Estimated by a model fitted to DFT

Formula; Symmetry; Case; Functional; Remark; Result
monoclinic HfO2; P21/c, #14; Mn-N pair (Mn_Hf–N_i); ML-predicted DFT-HSE06; -; binding energy ((Mn_Hf–N_i)⁰ formed from Mn_Hf⁻¹ + N_i⁺¹, positive if bound) 1.56 eV
diamond-cubic Ge; Fd-3m; N on Ge's site next to interstitial Li; surrogate DFT-HSE06; -; binding energy (E_F at the CBM, positive if bound) 0.98 eV
monoclinic ZrO2; -; Ge_i migration, +2 charge state; estimated DFT-r2SCAN; -; migration barrier 2.87 eV
C; Fd-3m, #227; complex of Sn at a substitutional site and vanadium in an interstitial position; ML-estimated DFT-HSE06; shallow levels aren't counted; (0/-1) thermodynamic transition level above the valence band edge 4.37 eV
hafnon (HfSiO4); -; Al-B pair (AlSi–BHf); ML-predicted DFT-HSE06; -; binding energy ((Al_Si–B_Hf)⁻⁴ formed from Al_Si⁻¹ + B_Hf⁻³, positive if bound) -0.66 eV
GaP; -; Ru_i migration, +1 charge state; surrogate DFT-HSE06; -; migration barrier 0.94 eV
ZnO; -; N-F pair (N_O–F_i); ML-estimated DFT-HSE06; shallow levels aren't counted; (-1/-2) thermodynamic transition level below the conduction band edge 0.27 eV
ordered Hf0.5Zr0.5O2; Pc, #7; Ba-Sr pair (BaHf–SrHf), an ordered alloy; estimated DFT-HSE06; -; binding energy ((Ba_Hf–Sr_Hf)⁻⁴ formed from Ba_Hf⁻² + Sr_Hf⁻², positive if bound) -0.38 eV
alpha-quartz SiO2; P3221, #154; Fe-P pair (FeSi–PO); surrogate DFT-HSE06; -; binding energy ((Fe_Si–P_O)⁺² formed from Fe_Si⁺¹ + P_O⁺¹, positive if bound) 3.23 eV
4H-SiC; P63mc; vanadium (V, which isn't a vacancy) on Si's site next to interstitial Cu; ML-predicted DFT-HSE06; shallow levels aren't counted; (0/-1) thermodynamic transition level above the valence band edge 3.01 eV
CdTe; -; Sc-O pair (Sc_Cd–O_i); ML-predicted DFT-HSE06; -; binding energy (E_F at midgap, positive if bound) 0.32 eV
GaAs; -; Ga-Mo pair (GaAs–MoGa); ML-DFT-HSE06; -; binding energy ((Ga_As–Mo_Ga)⁰ formed from Ga_As⁻¹ + Mo_Ga⁺¹, positive if bound) 1.55 eV
cubic Sc2O3; Ia-3, #206; W-Co pair (W_Sc–Co_i); ML-estimated DFT-HSE06; shallow levels aren't counted; (+3/+2) thermodynamic transition level above the valence band edge 2.7 eV
alpha-quartz GeO2; P3121; Ca on Ge's site next to interstitial N; estimated DFT-HSE06; -; binding energy ((Ca_Ge–N_i)⁻¹ formed from Ca_Ge⁻² + N_i⁺¹, positive if bound) 2.68 eV
fluorite CaF2; -; S-vacancy pair (SF–VCa); ML-estimated DFT-HSE06; shallow levels aren't counted; (+2/+1) thermodynamic transition level above the valence band edge 2.15 eV
tetragonal SrTiO3; -; La-Y pair (LaTi–YTi); ML-estimated DFT-HSE06; -; binding energy ((La_Ti–Y_Ti)⁰ formed from La_Ti⁺¹ + Y_Ti⁻¹, positive if bound) -0.01 eV
2H-MoS2; P63/mmc, #194; Te-C pair (Te_S–C_i); ML-estimated DFT-HSE06; -; binding energy ((Te_S–C_i)⁻¹ formed from Te_S⁰ + C_i⁻¹, positive if bound) 0.13 eV
zinc-blende Si0.5Ge0.5; -; Pd-Zn pair (PdGe–ZnGe), an ordered alloy; estimated DFT-HSE06; shallow levels aren't counted; (-2/-3) thermodynamic transition level above the valence band edge 1.07 eV
diamond cubic Si; Fd-3m; Ba on Si's site next to interstitial H; surrogate DFT-HSE06; -; binding energy (E_F at midgap, positive if bound) 1.54 eV
MgO; -; Y-Be pair (Y_Mg–Be_i); ML-estimated DFT-HSE06; shallow levels aren't counted; (+1/0) thermodynamic transition level above the valence band edge 6.22 eV
GaSb; -; Ga-vacancy-assisted migration of Ga-site B, neutral; ML-DFT-r2SCAN; -; migration barrier 2.11 eV
GaN; -; Zr-Ga pair (Zr_Ga–Ga_i); ML-predicted DFT-HSE06; -; binding energy ((Zr_Ga–Ga_i)⁺² formed from Zr_Ga⁺¹ + Ga_i⁺¹, positive if bound) -0.03 eV
beta-Ga2O3; -; As-Zn pair (AsO–ZnGa); ML-predicted DFT-HSE06; shallow levels aren't counted; (-1/-2) thermodynamic transition level above the valence band edge 3.28 eV
AlN; P63mc; Ge migration by the interstitial mechanism, wurtzite, charge -2; surrogate DFT-r2SCAN; -; migration barrier 1.6 eV
InGaZnO4; P2/m, #10; Ca-Sr pair (CaIn–SrIn), an ordered alloy; ML-estimated DFT-HSE06; -; binding energy ((Ca_In–Sr_In)⁻² formed from Ca_In⁻¹ + Sr_In⁻¹, positive if bound) -0.4 eV
zinc-blende InP; F-43m; As on In's site next to interstitial Cr; ML-predicted DFT-HSE06; -; binding energy ((As_In–Cr_i)⁰ formed from As_In⁰ + Cr_i⁰, positive if bound) 0.8 eV
alpha-Al2O3; R-3c; F on O's site next to Sn on Al's site; ML-estimated DFT-HSE06; -; binding energy ((F_O–Sn_Al)⁰ formed from F_O⁺¹ + Sn_Al⁻¹, positive if bound) 1.39 eV
TaN; P-6m2; Ni migration by the vacancy mechanism, WC-type, on N's site, paired with a vacancy of N; ML-estimated DFT-r2SCAN; -; migration barrier 4.75 eV
h-BN; P63/mmc; B on N's site next to Li on B's site; ML-DFT-HSE06; -; binding energy ((B_N–Li_B)⁺¹ formed from B_N⁰ + Li_B⁺¹, positive if bound) 4.76 eV
bulk 2H-WS2; -; Cr_i migration, neutral; estimated DFT-r2SCAN; -; migration barrier 0.96 eV
c-In2O3; -; La-Na pair (LaIn–NaIn); surrogate DFT-HSE06; -; binding energy ((La_In–Na_In)⁺¹ formed from La_In⁰ + Na_In⁺¹, positive if bound) 0.79 eV